- hexagonal intermetallic Zr3Fe5Al (space group P6_3/mcm, #193): ML-DFT (r2SCAN) shear modulus 77 GPa
- spinel Ti2SiN4: ML-DFT-PBEsol shear modulus 176 GPa
- Sc3NbAs4 (space group C2/m): ML-DFT (r2SCAN) shear modulus 66 GPa
- CuPd3AuSn (space group P3m1): ML-DFT (r2SCAN) shear modulus 35.0 GPa